potassium gold plutonium oxide (K2AuPuO6) (I4/mmm, tetragonal) by ML-r²SCANh (remark: without LO-TO splitting) → top zone-centre optical mode 789 cm^-1
LaAlO3/LaAl0.75Sc0.25O3 on NaTaO3(001) by an ML model of a dielectric-dependent hybrid + SOC (remark: this method failed a lab check) → conduction band discontinuity ΔE_c (positive if higher in LaAl0.75Sc0.25O3) 0.47 eV
EuBr2H (C2/c, monoclinic) by ML-DFT-r2SCAN → formation energy -1.61 eV per atom
Ga0.19As0.54Te0.27 glass by ML-r²SCAN+D3 (remark: a learned potential made the glass) → estimated gap without tail states 1.24 eV
scandium tin germanide (Sc2SnGe) (Imma, orthorhombic) by ML-DFT-r2SCAN → electrical resistivity at 300 K 34.3 μΩ·cm
Bi0.69B0.31O1.5 glass by ML-r²SCAN+rVV10 (remark: a learned potential made the glass) → formation energy -1.68 eV per atom
Cd2CoCu3Sn2Po6Te2 (I-42m) by ML-r²SCAN+rVV10 → formation energy -0.07 eV per atom
Ca2Ni2Al (C2/c) by ML-DFT-r2SCAN → plasma frequency ω_p 2.90 eV
sodium cadmium zinc fluoride (NaCdZn2F7) (Imma, orthorhombic), vacant Cd site (Va_Cd) by ML-r²SCAN with HSE06 band edges (remark: further charges may be stable) → trap level E_t − E_v (1−/0) 1.24 eV
(110) intermetallic VPdPt surface (Cmcm, orthorhombic) by ML-DFT-r2SCAN → γ_surf 2.10 J/m²
nickel copper phosphide (Ni2CuP2) (Cmcm, orthorhombic) by ML-DFT-r2SCAN → shear elastic modulus 57 GPa
(010) intermetallic ScHfSn surface (Pnma, orthorhombic) by an ML model of the study of adsorption in HSE06 (starting from r²SCAN's structures) → HSE06 adsorption energy of CO -2.77 eV
elemental manganese (Fm-3m, cubic), selenium dissolved at low concentration by ML-DFT-r2SCAN → solution enthalpy referenced to the pure solute element 0.09 eV
Ge26H16Br8O4 (P-1, triclinic) by ML-r²SCAN+rVV10 → formation energy -0.29 eV per atom
P63/mmc Sr(0001) on P63/mmc Sc2O2S(0001) by ML-r²SCAN+rVV10 with HSE06 band edges (remark: this method failed a lab check) → electron injection barrier 0.21 eV
thallium lanthanum bismuth sulfide (Tl3LaBi2S6) (C2/m, monoclinic) by ML-r²SCAN+rVV10 → formation energy -0.91 eV per atom